Approximate values from a learned model.

When Sc8TiNb3Mo3Rh18 (#189) is calculated with ML-DFT (r2SCAN), the density is 9.0 g/cm³.

When the silver titanium oxide Ag2TiO3 (#11) is calculated with ML-DFT (r2SCAN), the elastic constant (C12) is 75 GPa.

We ran ML-r2SCAN with HSE06 band edges on an oxygen self-interstitial (O_{i}) in lanthanum tantalum oxide LaTaO4 (#13) (growth conditions most conducive to defect formation) (remark: further charges may be stable) and found that its formation energy with Fermi level at valence band top (charge 0) is 2.3 eV.

When Tl16H12CuN4O4 (C2/c) is calculated with ML-r2SCAN+rVV10, the elastic constant (C11) is 37 GPa.

When the calcium erbium oxide CaEr2O4 (#227) (300 K) is calculated with ML-DFT (r2SCAN), the median speed (heat carriers) is 2.7 km/s.

We ran ML-DFT (r2SCAN) on the sodium manganese oxide NaMnO4 (#62) and found that its refractive index is 1.8.

When the silver indium iron sulfide Ag2InFeS4 (#82) is calculated with ML-r2SCAN+rVV10, the Young's modulus is 39 GPa.

We ran ML-r2SCAN+rVV10 with HSE06 band edges on a missing indium atom (VIn) in Ag2InGaTe2Se2 (#5) (growth conditions most conducive to defect formation) (remark: further charges may be stable) and found that its formation energy with Fermi level at valence band top (charge +1) is 2.0 eV.

We ran ML-r2SCAN+rVV10 on HfTe3 (001)/CuInSe2 (110), coincidence cell 2 and found that its shortest distance across is 3.1 Å.

We ran ML-DFT (r2SCAN) on intermetallic Ba4Cr2Ni10Pt5 (#35) and found that its mean sound speed is 2.2 km/s.

We ran ML-r2SCAN+U on RaLa2Co2O7 (I4mm) and found that its volume is 13 Å³ per atom.

When intermetallic Y2PtZn3Al4 (#115) is calculated with ML-DFT (r2SCAN), the absorption of a small sphere in water (400 to 700 nm) is 15 μm²/μm³.